Estimates, from a fitted model

Table. ML-estimated linear thermal expansion coefficient [10⁻⁶/K].
CeCd3As3, 12.5
Mg(AsO3)2, 8.0
Ru3PbO8, 8.3
CsCrS2, 15.5
Mn0.2Be0.8O, 8.1
Ba0.997Sr0.003GeO3, 11.4
La2MnNiO5.88Co0.12 (P21/c), 11.0
Cd3Si11O25, 3.3